Estimates for ideal, clean interfaces

compound, functional, remark, ideal work of separation [J m-2]
Pm-3m HfIr3(100) on Pnma Co2Si(001), ML-r2SCAN+rVV10, -, 4.89
Cr3Si(110) (Pm-3n) grown on Ta(100) (Im-3m), ML-r2SCAN+rVV10, -, 5.24
Pd(111) (Fm-3m) grown on BaTiF6(01-12) (R-3m), ML-r2SCAN+rVV10, this method failed a lab check: work of separation, 0.48
P-62m Pd2Ge(11-21) on Fddd Ag2SO4(001), ML-r2SCAN+rVV10, this method failed a lab check: work of separation, 1.15
NdCd(100) (Pm-3m) grown on MnIr(101) (P4/mmm), ML-r2SCAN+rVV10, -, 3.16
Zr5Te4(110) (I4/m) grown on CaHCl(001) (P4/nmm), ML-r2SCAN+rVV10, this method failed a lab check: work of separation, 0.38
NaHoS2(10-14) (R-3m) grown on InGaN2(100) (Pmc21) [wurtzite (11-20)], ML-r2SCAN+rVV10, -, 1.51
NbIr(110) (P4/mmm) grown on ZnSe(110) (F-43m), ML-r2SCAN+rVV10, this method failed a lab check: work of separation, 2
Ag(001) on Sr2TiO4(001) (K2NiF4 structure), ML-r2SCAN+rVV10, this method failed a lab check: a work of adhesion's change between two substrates, 0.7
Li(110) (Im-3m) grown on BaNbO3(111) (Pm-3m), ML-r2SCAN+rVV10, -, 1.39
Si3Ge(112) (P-4m2) [diamond structure (110)] grown on CuInS2(110) (I-42d), ML-r2SCAN+rVV10, -, 2.02
Pt2Ge(10-10) (P-62m) grown on GaN(110) (F-43m), ML-r2SCAN+rVV10, this method failed a lab check: work of separation, 2.16
Im-3m Fe(100) on P63/mmc ScTe(10-13), ML-r2SCAN+rVV10, -, 2.88
Fm-3m KBr(110) on I4/mmm OsAl2(001), ML-r2SCAN+rVV10, -, 0.41
HfC(100) (Fm-3m) grown on HfRu(100) (Pm-3m), ML-r2SCAN+rVV10, -, 5.21
Mo3Si(100) (Pm-3n) grown on MoO2(001) (P42/mnm), ML-r2SCAN+rVV10, -, 3.39
YH2(110) (Fm-3m) grown on K3As(10-10) (P63/mmc), ML-r2SCAN+rVV10, this method failed a lab check: work of separation, 0.88
RhSi(111) (P213) grown on YB6(111) (Pm-3m), ML-r2SCAN+rVV10, -, 2.68
Pt3Ge(101) (I4/mcm) grown on Sb2TeSe2(0001) (R3m), ML-r2SCAN+rVV10, this method failed a lab check: work of separation, 0.93
TaB2(10-11) (P6/mmm) grown on TbPO4(110) (I41/amd), ML-r2SCAN+rVV10, this method failed a lab check: work of separation, 0.85
HfN(100) (Fm-3m) grown on Bi4Te3(01-15) (R-3m), ML-r2SCAN+rVV10, this method failed a lab check: work of separation, 1.4
Pm-3m SrHg(100) on R-3m NaN3(01-12), ML-r2SCAN+rVV10, this method failed a lab check: work of separation, 0.58
ThIr5(11-21) (P6/mmm) grown on Pt2Ge3(201) (Pnma), ML-r2SCAN+rVV10, -, 3.59
SrZnO2(101) (Pnma) grown on CaWO4(101) (I41/a), ML-r2SCAN+rVV10, -, 0.87